Properties predicted by machine learning.

TaC(100) on a TmN(100) substrate
functional: ML-r²SCAN+rVV10
remark: this method failed a lab check
work of separation: 1.27 J/m²

Sn2SiO6 (space group P42/mnm)
functional: ML-r²SCAN+rVV10
hole mass: 1.41 m_e

C14H9N3O3 (space group P21)
functional: ML-HSE
estimated band gap: 2.78 eV

amorphous W78Zr13Co9
functional: ML-r²SCAN
remark: a learned potential made the glass
formation energy: 0.35 eV/atom

ZnTe(001) with a NbPd3 overlayer
functional: ML-r²SCAN
interface energy: 0.75 J/m²

LaZn on BeTe(001)
functional: ML-r²SCAN
interface energy: -1.32 J/m²

Ni2Si3Te3 (space group R-3)
functional: ML-HSEsol
remark: without LO-TO splitting
highest zone-center phonon: 420 cm-1

Y2Mg2O5 (space group P-3m1)
functional: ML-HSE
estimated band gap: 5.10 eV